# Estimates from a network trained on simulations for materials that may not exist (not first-principles results)

[ML-HSE06] Zr11Si6Mo3N6 in Imma: predicted band gap E_g = 0.00 eV
[ML-HSE06] InRb4K3SiSe7O9 in P-1: predicted band gap E_g = 3.08 eV
[ML-HSE06] In3Am3Sr7Ge2O22 in P4/mmm: predicted band gap E_g = 1.95 eV
[ML-HSE06] ZnAl4O7 in C2/c: predicted band gap E_g = 5.57 eV
[ML-HSE06] Ru9MgLa2Ca18O40 in C2/m: predicted band gap E_g = 0.76 eV
[ML-HSE06 with spin-orbit coupling] PbInYXeBr8 in P-1: predicted band gap E_g = 2.91 eV
[ML-HSEsol] FeBi7K16Cl40 in Cm: predicted band gap E_g = 2.88 eV
[ML-HSE06] PdAgCuK2I2Br6 in I4/mmm: predicted band gap E_g = 0.12 eV
[ML-HSE06] NpInAgBr6 in P4/mnc: predicted band gap E_g = 1.65 eV
[ML-HSE06] Zr15PbO32 in P1: predicted band gap E_g = 4.16 eV
[ML-HSE06] Y6Ca2RaO12 in P-6: predicted band gap E_g = 4.65 eV
[ML-HSE06] BeSc2C2 in I4/mmm: predicted band gap E_g = 0.00 eV
[ML-G0W0 with spin-orbit coupling] Sc2YSb3Se9 in P6_3/m: predicted band gap E_g = 1.65 eV
[ML-HSE06+D3] ordered Ba0.25Sr0.75S in Cmmm: predicted band gap E_g = 3.33 eV
[ML-HSE06] PtRuSn3Sr6O14 in P4_2nm: predicted band gap E_g = 1.57 eV
[ML-HSE06] MoZnMnNaF10 in Pca2_1: predicted band gap E_g = 2.16 eV